Estimated by a model fitted to DFT

crystal	space group	system	theory	result
trisilicon tetranitride	P6₃/m, no. 176	vanadium hopping between interstitial positions, β-phase, charge state 0	surrogate DFT-r2SCAN	migration barrier 0.71 eV
CdTe	F-43m	F hopping via vacancies, zinc-blende, on Te's site, paired with a vacancy of Te, charge -1	estimated r2SCAN	long-range migration barrier 1.76 eV
La2O3	P-3m1	migration of interstitial Co, hexagonal, charge +2	ML-HSE06	energy barrier for diffusion (excluding formation) 0.94 eV
WS2	P63/mmc	migration of interstitial Pd, bulk 2H, charge +2	estimated r2SCAN	diffusion barrier 1.3 eV
Y2O3	-	interstitially diffusing N carrying total charge +3, bixbyite	ML-r2SCAN	hopping barrier for long-range diffusion 0.9 eV
TaN	P-6m2	Cu on the N site paired with a N vacancy, WC-type	ML-estimated r2SCAN	migration energy 4.63 eV
anatase TiO2	-	Lu interstitial, q = +3	ML-r2SCAN	activation energy for migration 1.56 eV
SnO	P4/nmm	Mn on interstitial sites, q = +1, tetragonal	ML-predicted r2SCAN	migration energy 0.64 eV
rhombohedral LaAlO3	R-3c	interstitial vanadium diffusion, charge state +2	ML-estimated DFT-HSE06	migration barrier 2.31 eV
YOF	-	N on interstitial sites, q = +3, rhombohedral	estimated HSE06	migration barrier 1.32 eV
HfO2	Pca21	interstitially diffusing Mn, q = +1, polar orthorhombic	ML-r2SCAN	kinetic barrier to long-range diffusion 2.35 eV
zinc-blende ZnTe	-	C(i) carrying total charge 0	ML-HSE06	hopping barrier for long-range diffusion 0.79 eV
wurtzite BeO	-	mobile interstitial Pt in charge state 0	surrogate r2SCAN	migration energy 1.11 eV
3C-SiC	-	-2 state of substitutional In on the Si sublattice diffusing with a Si vacancy	surrogate HSE06	diffusion barrier 4.15 eV
GaP	F-43m	La hopping via vacancies, zinc-blende, on Ga's site, paired with a vacancy of Ga, charge -3	ML-estimated HSE06	migration barrier 2.53 eV
ZrO2	-	interstitially diffusing Cr in charge state 0, monoclinic	ML-r2SCAN	rate-limiting migration barrier 2.44 eV
Si	Fd-3m	interstitial Be diffusion, diamond-cubic, charge 0	ML-r2SCAN	migration energy 0.54 eV
In2O3	Ia-3	interstitial Ge in the 0 charge state, bixbyite	estimated HSE06	rate-limiting migration barrier 1.14 eV
Si2N2O	Cmc21	substitutional C on the N sublattice diffusing with a N vacancy in the 0 charge state, orthorhombic	ML-predicted HSE06	migration barrier 4.62 eV
cuprite Cu2O	-	Re_i in charge state +3	estimated r2SCAN	long-range migration barrier 1.16 eV
Ge	-	P interstitial, q = -1, diamond-cubic	surrogate HSE06	migration barrier 0.71 eV
orthorhombic NiSi	-	Si-site Zn with an adjacent Si vacancy	ML-estimated r2SCAN	activation energy for migration 1.75 eV
hcp Co	-	O_Co with a neighbouring V_Co	ML-r2SCAN	migration barrier 0.76 eV
GeO2	P3121	Co migration by the interstitial mechanism, α-quartz, charge +1	estimated HSE06	activation energy for migration 0.27 eV
Al2O3	-	vacancy-mediated K_Al (V_Al partner) in charge state -5, θ-phase	surrogate r2SCAN	migration barrier 2.84 eV
bcc W	-	Sc on the W site paired with a W vacancy	ML-predicted r2SCAN	migration barrier 1.94 eV
SiGe, ordered as zinc blende (the real alloy is random)	-	interstitial Lu with charge +1	surrogate HSE06	migration enthalpy 1.89 eV
AlAs	F-43m	Se interstitial, q = +1, zinc-blende	ML-r2SCAN	diffusion barrier 1.31 eV
BN	F-43m	Pd on interstitial sites in charge state 0, zinc-blende	ML-estimated HSE06	energy barrier for diffusion (excluding formation) 1.02 eV
bulk 2H-MoS2	-	Ru interstitial, q = +1	estimated r2SCAN	migration barrier 1.29 eV
fcc Ni	-	Ru_Ni with a neighbouring V_Ni	surrogate r2SCAN	migration enthalpy 1.44 eV
rock-salt MgO	-	interstitially diffusing Co in the +2 charge state	estimated HSE06	migration barrier 0.53 eV